Learned estimates of DFT results for possibly hypothetical materials (not calculations).

Calculations on the (111) face of In8K (I4/mmm) with ML-DFT-r2SCAN yield a surface energy per unit area of 0.34 J/m^2.
With ML-r2SCAN+rVV10, we obtain for Cd4P2BrCl (I-42m) an estimated band gap of 1.31 eV.
With ML-r2SCAN+rVV10 with HSE06 band edges, we obtain for the Rb2O(100)/Ca3VN3(100) interface a valence band offset of Rb2O with respect to Ca3VN3 of -1.17 eV.
Calculations on Hf2S(0001) deposited on Sb2Te3(0001) with ML-r2SCAN+rVV10 with HSE06 band edges (remark: this method failed a lab check) yield a barrier height ΦBn of -0.22 eV.
Calculations on monolayer WSi2N4 on Co(10-10) with ML-r2SCAN+rVV10 yield a Wad (unrelaxed) of 0.54 J/m^2.
Calculations on a-(SiO2)0.71(La2O3)0.29 with an ML model of a learned potential yield a density ρ of 4.31 g/cm³.
Calculations on the AlxGa1−xSb (x = 0.875)/In0.25Ga0.75As0.0625Sb0.9375 heterojunction on a (001) AlAs0.25Sb0.75 substrate with ML-HSE06 with spin–orbit coupling (remark: this method failed a lab check) yield a conduction band offset of In0.25Ga0.75As0.0625Sb0.9375 with respect to Al0.875Ga0.125Sb of -0.48 eV.
With ML-r2SCANh, we obtain for Bi2SO6 (P2_1/c) an estimated band gap of 5.05 eV.